Learned estimates of DFT results for materials that may not exist (not simulated directly):

SbTe4Tl2Y (space group P2/m, #10), V_Te^0 defect, Te-rich
functional: ML-r2SCAN+rVV10
ΔEf: 2.18 eV

Hg7MoNi6Sb11Si2 (space group P-3m1, #164)
functional: ML-r2SCAN+rVV10
bulk modulus K: 68 GPa